formula; symmetry; system; functional; remark; result
Sr7TiMn15Cu2S18; P-3m1; -; ML-HSE06 hybrid DFT; -; formation energy per atom -1.39 eV per atom
Mg4SrH10; R-3m; -; ML-r2SCAN meta-GGA; -; effective mass of electrons 0.52 m0
ZnGe2B12; Pnma; -; ML-r2SCAN+rVV10; -; hole effective mass mh* 0.86 m0
Ba3V6O17(O2); P1; -; ML-r2SCAN0; -; predicted energy gap 4.63 eV
PrIr3P2; P6/mmm; -; ML-DFT (PBEsol); -; electron-phonon resistivity at 300 K 51 μΩ cm
non-crystalline As-Y (6 at.% Y, balance As); -; -; ML-r2SCAN+rVV10; a learned potential made the glass; energy of formation -0.05 eV per atom
Dy3Au4In4; Immm; (011) surface plane; ML-BEEF-vdW, on RPBE's structures; -; energy of adsorption Ead of hydrogen at the BEEF-vdW level -0.13 eV
a-Ga-Al-Si (20 at.% Al and 7 at.% Si, balance Ga); -; -; ML-r2SCAN meta-GGA; a learned potential made the glass; density (d) 5.29 g cm⁻³
Ru5MgP; I4/mmm; (001) surface plane; ML-r2SCAN meta-GGA; -; ΔE_O* (r2SCAN) -0.58 eV
tetragonal KAgO(101)/cubic NaF(100); -; -; ML-r2SCAN+rVV10; this method failed a lab check; ideal work of separation 0.30 J/m^2
GdPd2GeC; Cmcm; (112) surface; ML-r2SCAN meta-GGA; -; CO adsorption energy (r2SCAN) -1.47 eV
YLu3Te6; C2/m; temperature: 300; ML-r2SCAN meta-GGA; -; Tr(κL)/3 of the isotopically pure material at 300 K (BTE, r2SCAN functional) 2.77 W/(m·K)
Tb4CuO3; R-3m; (01-18) surface; ML-r2SCAN meta-GGA; -; γ_surf 0.99 J/m^2
N20H18; C2; -; ML-r2SCAN+rVV10; -; hole effective mass mh* 12.7 m0
non-crystalline Te-N-Sb (27 at.% N and 11 at.% Sb, balance Te); -; -; ML-r2SCAN+rVV10; a learned potential made the glass; modulus of elasticity in tension 23.0 GPa
Na3Ir2O8; R-3m; (0001) surface plane; ML-r2SCAN meta-GGA; -; γ_surf 0.32 J/m^2